BaSrCuPbO$_5$ (space group I4/mcm, No. 140) (for T = 300 K) was studied in ML-r²SCAN+U, where its tunnelling percent of conductivity equals 15.3.
Within ML-r²SCAN, La$_2$MgRh$_3$In$_4$ (space group P$\bar{4}$m2, No. 115) is found to have a sunlight absorbed by an opaque piece of 38.5 %.
Within ML-r²SCAN+rVV10, PaTeBr$_3$ (space group C2/m, No. 12) is found to have a formation energy with spin-orbit coupling of -1.39 eV/atom.
Within ML-r²SCAN, Y3Ru7Cu2 (space group R-3m) is found to have a spin polarisation of current of 1 %.
Fm-3m Al(100) on P-3m1 HfSe2(0001) was studied in ML-r²SCAN+rVV10 with HSE06 band edges (remark: this method failed a lab check), where its hole barrier equals 0.80 eV.
Hf$_7$Sc$_5$AlGe$_7$Pd$_{35}$ (space group P3m1, No. 156) was studied in ML-r²SCAN, where its cohesive energy equals 5.18 eV/atom.
Sc$_3$Pt$_4$Ga$_7$ (space group C2/m, No. 12) was studied in ML-r²SCAN, where its density equals 9.9 g/cm³.
TaNiIr2 (space group P4/mmm) was studied in ML-r²SCAN, where its reflectance (650 nm) equals 58.2 %.